# Learned estimates of DFT results for materials that may not exist (not first-principles results)

[ML-r2SCAN+rVV10 with HSE06 band edges] SrTiO3(110)/SnO2(100) interface: valence band offset ΔEv (positive if lower in SnO2) = 0.64 eV
[ML-r2SCAN+rVV10 with HSE06 band edges] TiO2(101) (P4_2/mnm)/SiC(110) (F-43m) interface: valence band offset ΔEv (positive if lower in SiC) = -1.38 eV